Surrogate-model predictions

surrogate r²SCAN+rVV10 predicts that orthorhombic BiTi8O7 (010) on a hexagonal Ti2InN (0001) substrate has a separation work of 3.37 J/m².
surrogate r²SCAN+rVV10 predicts that hexagonal Cr2AlC (0001) on an orthorhombic AlO2H (100) substrate (remark: this method failed a lab check: work of separation) has a separation work of 0.78 J/m².